These calculated values have been blurred a little, so none is exact.

Evaluating the triple acceptor level (3−/2−) below Ec for a boron–carbon defect pair (B_N–C_N) in hexagonal BN (remark: B_N–C_N(-3) may not be converged) with approximate HSE06 gives about 0.31 eV.
Approximate HSE06 predicts the double donor level (+/2+) below Ec for a defect pair of a silicon-on-carbon antisite defect and a substitutional vanadium impurity at the silicon site in 4H-SiC (P6₃mc) to be about 2.08 eV.
In this work, the acceptor level (−/0) below Ec for a sulfur vacancy defect in zinc-blende ZnS (F-43m) at the approximate HSE06 level is about 0.21 eV.
As for B on Si's site next to C on Si's site in α-quartz SiO2 (P3221), the acceptor level (−/0) below Ec with approximate HSE06 comes out at 4.8 eV.
In the case of a chlorine–fluorine defect pair (Cl_O–F_O) in β-Ga₂O₃ (C2/m) (remark: the host may rearrange around Cl_O–F_O(0); at or just beyond a band edge in HSE06), the transition level (0/2+) below Ec from approximate HSE06 is about -0.21 eV.
System: In on Hf's site next to S on O's site in monoclinic HfO2 (P21/c) (remark: a level of In_Hf–S_O may be missing); functional: approximate HSE06; transition level (−/+) below Ec: 3.85 eV.
Within approximate HSE06, the triple donor level (2+/3+) below Ec for a nitrogen–titanium defect pair (N_O–Ti_In) in bixbyite In₂O₃ (Ia-3) comes to about 1.8 eV.
